Surrogate-model predictions for real and hypothetical materials (not calculations):

Calculations on monoclinic Pb(IO₃)₂ [P2₁] with ML-r2SCAN+rVV10 yield a me* of 1.34 m_e.
Calculations on amorphous La40Ti36Si24 oxynitride with 37% N with ML-r2SCAN+rVV10 (remark: a learned potential made the glass) yield a material density of 4.92 g/cm3.
With ML-r²SCAN, we obtain for triclinic Rb₂Ga₂B₂As₄O₁₆(OH)₂ [P-1] a bulk modulus B of 58 GPa.
Calculations on the tetragonal SiS₂ (001) surface [P4₂/mnm] with ML-r²SCAN yield a surface energy γ of 0.08 J m⁻².
Calculations on the orthorhombic MgCuO₂ (120) surface [Pna2₁] with ML-r2SCAN+rVV10 yield an E_vac − E_VBM of 4.74 eV.
Calculations on Mg8PbGe7As12P4 [P1] with ML-r2SCAN+rVV10 yield a shear modulus of 28.4 GPa.
Calculations on monoclinic CuTi₂O₅ [Pc] with ML-r²SCAN yield an estimated band gap Eg of 0.87 eV.
With ML-r²SCAN, we obtain for Au-doped Al at 700 K a GB segregation free energy of -0.44 eV.